Estimates, from a fitted model

For each compound: ML-estimated bulk modulus B [GPa]; ML-estimated melting point [kelvin]
K2SBr2O5 = 14.7 520
YB4P12 = 83 1310
NbP2 = 181 1929
Nb3P = 209 2211
Si5PdO = 115 1275
CrSO4 = 61 1267
EuTl3Sb4 = 38.3 771
Nd2Se2O7 = 89 1390
NaN8 = 18.1 428
Y8S = 47.9 1634
OsPtS = 224 1872
AlTe2Tl (P-3m1, no. 164) = 22.8 1122
ScSbO4 = 201 2121
Sr2MnPtS6 = 59 1285
YRh2Si2C = 177 1870
Li2VPO6 = 55 973
Fe0.99Ni0.01 = 159 1749
VSb = 84 1577
Fe3ClO5 = 108 1340
NbHg = 133 1497
OsP = 263 1958
ZrSe = 118 2230
GdZn3C8 = 70 1366
ZnNdO2Cl = 94 1515